Ti$_{2}$Ga$_{3}$Cu$_{2}$Ag intermetallic (space group P$\bar{1}$, triclinic)
functional: ML-r2SCAN
absorption cross section per unit volume of a small sphere in water from 400 to 700 nm: 13.4 μm²/μm³

Mg$_{28}$Al$_{16}$In intermetallic (space group P$\bar{3}$m1, trigonal)
functional: ML-r2SCAN
absorption cross section per unit volume of a small sphere in water from 400 to 700 nm: 5.43 μm²/μm³

NaCaV10Ge2C8 (space group P-62m)
functional: ML-r2SCAN
absorption cross section per unit volume of a small sphere in water from 400 to 700 nm: 15.4 μm²/μm³

NdSc2TiGa2Pd3 (space group Cmc21)
functional: ML-r2SCAN
absorption cross section per unit volume of a small sphere in water from 400 to 700 nm: 16.8 μm²/μm³

K$_{4}$Ag$_{3}$Ga$_{10}$ intermetallic (space group I4/mmm, tetragonal)
functional: ML-r2SCAN+rVV10
absorption cross section per unit volume of a small sphere in water from 400 to 700 nm: 13.6 μm²/μm³

YMgSiGeIr$_{2}$ (space group Cmmm, orthorhombic)
functional: ML-r2SCAN
absorption cross section per unit volume of a small sphere in water from 400 to 700 nm: 16.8 μm²/μm³

HfNiAu intermetallic (space group I4mm, tetragonal)
functional: ML-r2SCAN
absorption cross section per unit volume of a small sphere in water from 400 to 700 nm: 8.17 μm²/μm³

Y$_{2}$Mg$_{17}$ intermetallic (space group R$\bar{3}$m, rhombohedral)
functional: ML-r2SCAN
absorption cross section per unit volume of a small sphere in water from 400 to 700 nm: 9.3 μm²/μm³

LaAgSn$_{3}$ intermetallic (space group I4mm, tetragonal)
functional: ML-r2SCAN
absorption cross section per unit volume of a small sphere in water from 400 to 700 nm: 12.6 μm²/μm³

MgHf3C2 (space group P63/mmc)
functional: ML-r2SCAN
absorption cross section per unit volume of a small sphere in water from 400 to 700 nm: 21.0 μm²/μm³

PdPt$_{6}$Ag intermetallic (space group Amm2, orthorhombic)
functional: ML-r2SCAN
absorption cross section per unit volume of a small sphere in water from 400 to 700 nm: 13.9 μm²/μm³

iron lead antimonide (FePb$_{2}$Sb) (space group C2/m, monoclinic)
functional: ML-r2SCAN+rVV10
absorption cross section per unit volume of a small sphere in water from 400 to 700 nm: 11.3 μm²/μm³

Ba$_{5}$YIn$_{6}$ intermetallic (space group Cmmm, orthorhombic)
functional: ML-r2SCAN
absorption cross section per unit volume of a small sphere in water from 400 to 700 nm: 26.3 μm²/μm³

La$_{6}$Mg$_{23}$Bi intermetallic (space group Fm$\bar{3}$m, cubic)
functional: ML-r2SCAN
absorption cross section per unit volume of a small sphere in water from 400 to 700 nm: 17.9 μm²/μm³

ZnCuGe$_{2}$Sb$_{2}$Ir$_{18}$ (space group Ima2, orthorhombic)
functional: ML-r2SCAN
absorption cross section per unit volume of a small sphere in water from 400 to 700 nm: 9.3 μm²/μm³

Ba$_{3}$La$_{9}$HfBi$_{3}$Se$_{2}$ (space group Pmm2, orthorhombic)
functional: ML-r2SCAN
absorption cross section per unit volume of a small sphere in water from 400 to 700 nm: 20.2 μm²/μm³

Er$_{2}$Cu$_{2}$Ho intermetallic (space group P4/mbm, tetragonal)
functional: ML-r2SCAN
absorption cross section per unit volume of a small sphere in water from 400 to 700 nm: 28.1 μm²/μm³

Ir6Ru5Ag (space group P3m1)
functional: ML-r2SCAN
absorption cross section per unit volume of a small sphere in water from 400 to 700 nm: 6.66 μm²/μm³

CaNb$_{2}$Al$_{4}$ intermetallic (space group I4/mmm, tetragonal)
functional: ML-r2SCAN
absorption cross section per unit volume of a small sphere in water from 400 to 700 nm: 15.3 μm²/μm³

scandium nickel boride (ScNi$_{2}$B$_{2}$) (space group C2/c, monoclinic)
functional: ML-r2SCAN
absorption cross section per unit volume of a small sphere in water from 400 to 700 nm: 17.3 μm²/μm³

Sc2VGaN (space group P4/mmm)
functional: ML-r2SCAN
absorption cross section per unit volume of a small sphere in water from 400 to 700 nm: 13.0 μm²/μm³

AgCr3Al2 (space group P4mm)
functional: ML-r2SCAN
absorption cross section per unit volume of a small sphere in water from 400 to 700 nm: 10.2 μm²/μm³

Mg$_{9}$Al$_{3}$Ru$_{8}$Pt$_{4}$ intermetallic (space group Cmc2$_{1}$, orthorhombic)
functional: ML-r2SCAN
absorption cross section per unit volume of a small sphere in water from 400 to 700 nm: 16.6 μm²/μm³

Mg$_{14}$InBi intermetallic (space group P$\bar{6}$m2, hexagonal)
functional: ML-r2SCAN+rVV10
absorption cross section per unit volume of a small sphere in water from 400 to 700 nm: 6.28 μm²/μm³

Cr$_{3}$Pd intermetallic (space group Cmmm, orthorhombic)
functional: ML-r2SCAN
absorption cross section per unit volume of a small sphere in water from 400 to 700 nm: 11.0 μm²/μm³

MnNi2Pt2 (space group C2/m)
functional: ML-r2SCAN
absorption cross section per unit volume of a small sphere in water from 400 to 700 nm: 12.7 μm²/μm³

CePtGa intermetallic (space group P$\bar{6}$2m, hexagonal)
functional: ML-r2SCAN
absorption cross section per unit volume of a small sphere in water from 400 to 700 nm: 15.9 μm²/μm³

Sc3NbC3 (space group Cmcm)
functional: ML-r2SCAN
absorption cross section per unit volume of a small sphere in water from 400 to 700 nm: 15.0 μm²/μm³

Ba$_{3}$Rh$_{4}$In$_{4}$ intermetallic (space group P4/m, tetragonal)
functional: ML-r2SCAN
absorption cross section per unit volume of a small sphere in water from 400 to 700 nm: 22.0 μm²/μm³

Pu$_{2}$InAu$_{3}$ intermetallic (space group Cmmm, orthorhombic)
functional: ML-r2SCAN
absorption cross section per unit volume of a small sphere in water from 400 to 700 nm: 21.3 μm²/μm³

ScMg4 (space group I4/m)
functional: ML-r2SCAN
absorption cross section per unit volume of a small sphere in water from 400 to 700 nm: 15.0 μm²/μm³

La8Mg2In (space group C2/m)
functional: ML-r2SCAN
absorption cross section per unit volume of a small sphere in water from 400 to 700 nm: 16.8 μm²/μm³